# Properties predicted by machine learning for possibly hypothetical materials (not first-principles results)

With ML-r2SCAN+rVV10, we obtain for a neutral Se vacancy in Ba7In2Se9 (space group P312) (Se-rich) a ΔE_f of 3.0 eV.

Calculations on a neutral vacant silicon site in W6YSi6 (space group P6/mmm, no. 191) (under silicon-rich conditions) with ML-r²SCAN yield a ΔE_f of 2.4 eV.

Calculations on a neutral vacant selenium site in MnAsSe (space group Immm, no. 71) (under selenium-rich conditions) with ML-r2SCAN+rVV10 yield a ΔE_f of 1.8 eV.

With ML-r²SCAN, we obtain for a neutral vacant nitrogen site in TaTi4N5 (space group Immm, no. 71) (under nitrogen-rich conditions) a ΔE_f of 2.1 eV.

With ML-r2SCAN+U, we obtain for a neutral vacant palladium site in Pb2PdO4 (space group I41/amd, no. 141) (under palladium-rich conditions) a ΔE_f of 3.1 eV.

Calculations on a neutral vacant phosphorus site in MgAlP2 (space group R-3m, no. 166) (under phosphorus-rich conditions) with ML-r²SCAN yield a ΔE_f of 0.0 eV.

Calculations on a neutral Mn vacancy in MnNi4Zn5 (space group P4/mmm) (Mn-rich) with ML-r²SCAN yield a ΔE_f of 0.8 eV.

With ML-r²SCAN, we obtain for a neutral vacant gallium site in ordered Ga0.5Al0.5P (space group P-4m2, no. 115) (under gallium-rich conditions) a ΔE_f of 5.0 eV.

With ML-r2SCAN+rVV10, we obtain for a neutral vacant potassium site in MnLuKS3 (space group Cmcm, no. 63) (under potassium-rich conditions) a ΔE_f of 3.7 eV.

With ML-r²SCAN, we obtain for a neutral vacant nitrogen site in Zr4SrN6 (space group Cmcm, no. 63) (under nitrogen-rich conditions) a ΔE_f of 2.4 eV.

Calculations on a neutral K vacancy in K3USn2Te6 (space group C2/m) (K-rich) with ML-r2SCAN+rVV10 yield a ΔE_f of 2.8 eV.

With ML-r²SCAN, we obtain for a neutral vacant yttrium site in Y2SiPt2N (space group Cmmm, no. 65) (under yttrium-rich conditions) a ΔE_f of 4.7 eV.

Calculations on a neutral vacant aluminum site in Pb3CoAl5 (space group P63/mcm, no. 193) (under aluminum-rich conditions) with ML-r²SCAN yield a ΔE_f of 0.1 eV.

With ML-r²SCAN, we obtain for a neutral vacant oxygen site in IrHgO3 (space group R-3c, no. 167) (under oxygen-rich conditions) a ΔE_f of 2.4 eV.

Calculations on a neutral vacant indium site in BiInB2S6 (space group R3c, no. 161) (under indium-rich conditions) with ML-r2SCAN+rVV10 yield a ΔE_f of 4.3 eV.

Calculations on a neutral vacant silicon site in Si5Te6 (space group R-3m, no. 166) (under silicon-rich conditions) with ML-r2SCAN+D4 yield a ΔE_f of -0.4 eV.